Estimates for ideal, clean interfaces

estimated r²SCAN+rVV10 predicts that an YPt₃(110)/SrTiO₃(100) junction (remark: this method failed a lab check: work of separation) has a work of separation of 1.9 J/m². estimated r²SCAN+rVV10 gives a TaNi₂(112)/Ti₃Al(101̄0) junction a work of separation of 4.75 J/m². estimated r²SCAN+rVV10 gives P-3m1 TiSe2(0001) on I4/m Zr5Te4(110) a work of separation of 0.78 J/m². estimated r²SCAN+rVV10 gives a Ba₂ZnAs₂(110)/TiO₂(110) (P4₂/mnm) junction a work of separation of 0.74 J/m². estimated r²SCAN+rVV10 gives an In(101)/NbAu₂(101̄1) junction a work of separation of 2.2 J/m². estimated r²SCAN+rVV10 predicts that I4/mcm Ta2Si(101) on R-3m NaRhO2(10-14) (remark: this method failed a lab check: work of separation) has a work of separation of 3.02 J/m². estimated r²SCAN+rVV10 gives an IrSi(011)/Hf(101̄1) junction a work of separation of 4.46 J/m². estimated r²SCAN+rVV10 gives a BaTiSi₃O₉(0001)/cubic C(111) junction a work of separation of 2.6 J/m².